Machine-learning estimates, not calculations

surrogate r²SCAN+rVV10 predicts that Ir3Si(110) [I4/mcm] on a TbMg(100) [Pm-3m] substrate has a W_sep of 4.9 J/m2. surrogate r²SCAN+rVV10 predicts that Fm-3m TbTe(100) on P42/mnm ZnF2(100) (remark: this method failed a lab check: work of separation) has a W_sep of 1.15 J/m2. surrogate r²SCAN+rVV10 gives I-42d CuInSe2(101) on P63/mmc MoSe2(0001) a W_sep of 0.22 J/m2. surrogate r²SCAN+rVV10 predicts that Li(111) [Im-3m] on a ThGe(100) [Fm-3m] substrate has a W_sep of 1.4 J/m2.